Estimated by a model fitted to DFT

We ran ML-estimated r2SCAN+rVV10 on tetragonal LaOF(101) on top of cubic BAs(111)B and found that its interfacial work of separation is 0.56 J m⁻².